Estimates, from a fitted model

For each compound: ML-estimated volume per atom V₀ [Å³ per atom]; ML-estimated Debye temperature [kelvin]; ML-estimated formation enthalpy [eV atom⁻¹]; ML-estimated modulus of compression [GPa]; ML-estimated polycrystalline Young's modulus [GPa]
BaAg2F8, 15.88 175 -2.0 21.7 24.0
Sr3Se3ClSi8, 23.5 320 -0.9 53 77
Y2YbIO4, 17.06 311 -3.5 83 110
Pr4Al2S9, 22.5 306 -2.0 72 86
CuGd10C2O2Cl4, 20.8 257 -1.8 83 99
KNbO2H, 13.06 455 -1.9 83 140
MgCu2H12O6F6, 8.87 430 -1.6 33.7 53
EuSn1.85Ge0.15, 27.6 195 -0.65 45.9 65